At the ML-hybrid DFT (HSE06) level, Ca$_2$Ti$_7$O$_{16}$ (space group R$\bar{3}$, No. 148) (remark: without LO-TO splitting) shows a highest-frequency Γ mode without LO–TO splitting of 829 1/cm.
At the ML-r2SCAN+rVV10 level, amorphous Ge19Se47Sb24Te10 (remark: a learned potential made the glass) shows a density ρ of 5.0 g/cm^3.
At the ML-DFT (r2SCAN) level, HfZr$_6$VN$_4$ (space group Pmc2$_1$, No. 26) shows an E$_{form}$ of -1.4 eV per atom.
At the ML-r2SCAN with HSE06 band edges level, the Ta$_2$Co/Si (111) interface (remark: this method failed a lab check) shows an electron injection barrier of 0.5 eV.
At the ML-DFT (r2SCAN) level, non-crystalline Al$_{27}$Ti$_{8.6}$Ta$_{1.9}$O$_{62.5}$ (remark: a learned potential made the glass) shows a static k value of 13.
According to ML-DFT (r2SCAN), a dilute Zn impurity in Mo has a solution energy relative to the elemental solute of 0.5 eV.
At the ML-r2SCAN+rVV10 with HSE06 band edges level, Nd on Cu's site in CuSbTe2 (space group Pnma) (in the growth that favours it most) (remark: further charges may be stable) shows a ΔH$_f$ (E$_F$ = E$_{VBM}$ + E$_g$/2) of 2.6 eV.
According to ML-r2SCAN with HSE06's shift, amorphous As60Te40 oxide (remark: a learned potential made the glass; this method failed a lab check) has a predicted Tauc optical gap of 3.8 eV.
At the ML-DFT (r2SCAN) level, Zn3Cd2InCo3ReRu6 (space group P63mc) shows a plasma energy of 2.6 eV.
At the ML-DFT (r2SCAN) level, Ti$_4$CN$_2$ (space group P2/c, No. 13) shows an unscreened plasma frequency ω$_p$ from the r²SCAN functional of 3.0 eV.
According to ML-DFT (r2SCAN), Hg$_2$ZnI$_6$ (space group Cm, No. 8) has a predicted electronic band gap of 2.1 eV.
At the ML model of a learned potential level, non-crystalline arsenic-tellurium-sulfur (9 at.% As, 81 at.% Te and 10 at.% S) shows a density ρ of 5.5 g/cm^3.
According to ML-r2SCAN+D3, non-crystalline germanium-silicon-selenium-sulfur (35 at.% Ge, 18 at.% Si, 31 at.% Se and 16 at.% S) (remark: a learned potential made the glass) has a form. energy of -0.2 eV per atom.
According to ML-r2SCAN+rVV10, ordered MgTe$_{0.25}$Se$_{0.75}$ (space group P$\bar{4}$3m, No. 215) (T/K = 300) has a phonon thermal conductivity of the isotopically pure crystal of 14 W/(m·K).
According to ML-DFT (r2SCAN), Ca-doped Ta at 450 K has a free energy change per solute atom on segregation from the bulk to grain boundaries of -1.2 eV.
At the ML-DFT (r2SCAN) level, amorphous HfSiO$_4$ with a Ti$_3$In overlayer (remark: a learned potential made the glass; this method failed a lab check) shows an effective metal work function of 4.0 eV.
According to ML-DFT (r2SCAN), amorphous Fe60W32Sr8 oxynitride with 56% N (remark: a learned potential made the glass) has a static k value of 17.
According to ML-hybrid DFT (HSE06), non-crystalline Si$_{14.8}$Al$_{12.6}$Sc$_{9.6}$O$_{63}$ (remark: a learned potential made the glass) has a predicted band gap including tail states of 5.6 eV.
At the ML-r2SCAN+rVV10 level, a ThNi$_2$ (10$\bar{1}$1)/NbSe$_2$ (0001) stack (remark: this method failed a lab check) shows an ideal work of separation of 2.1 J m-2.
According to ML-r2SCAN+rVV10 with HSE06 band edges, the PbI$_2$ (0001) [4H polytype]/MgB$_4$ (100) heterojunction has a VBO (film − the substrate) of -3.2 eV.
According to ML-r2SCAN, quasi-harmonic to first order, HgCa3Ge4O12 (space group Pban) has an α$_V$/3 at room temperature (r2SCAN) of 8 10⁻⁶/K.
At the ML-DFT (r2SCAN) level, Ti3Ga on InGaAs2(110) shows a γ$_{int}$ of 0.2 J m-2.
According to ML-DFT (r2SCAN), Zn2Be2SeS3 (space group Pmn21) has an isotropic average of the lattice thermal conductivity tensor at room temperature without isotopic disorder (phonon Boltzmann equation, r2SCAN meta-GGA) of 19 W/(m·K).
According to ML-DFT (r2SCAN), non-crystalline SiB$_{23.333}$C$_9$ (ρ = 2.475 g/cm³) (remark: a learned potential made the glass) has a static k value of 15.
At the ML-DFT (r2SCAN) level, Sr2Ag3Al5 (space group P2/c) shows a compression modulus of 62 GPa.
At the ML-r2SCAN+rVV10 level, monolayer MoSSe (S side down) on Td-MoTe2 shows an ideal work of separation (unrelaxed) of 0.3 J m-2.
At the ML-r2SCAN+rVV10 with HSE06 band edges level, AgCoO$_2$ (0001) covered by Cu (111) (remark: this method failed a lab check) shows an electron injection barrier of 1.7 eV.
At the ML-r2SCAN+rVV10 level, non-crystalline germanium-antimony-tellurium-selenium (59 at.% Ge, 8 at.% Sb, 21 at.% Te and 12 at.% Se) (remark: a learned potential made the glass) shows a density ρ of 5.3 g/cm^3.
According to ML-DFT (r2SCAN), LaCuV$_3$ (space group Cmcm, No. 63) has a plasma energy of 2.1 eV.
According to ML-DFT (r2SCAN), Pt$_3$Ni (space group Fm$\bar{3}$m, No. 225) has a compression modulus of 254 GPa.
At the ML-DFT (r2SCAN) level, GaCr$_5$Te$_8$ (space group F$\bar{4}$3m, No. 216) (remark: without LO-TO splitting) shows a highest-frequency Γ mode without LO–TO splitting of 243 1/cm.
At the ML-DFT-PBEsol level, a (20$\bar{2}$3)-oriented surface of Mn$_3$N (space group P6$_2$22, No. 180) shows a work function φ of 4.1 eV.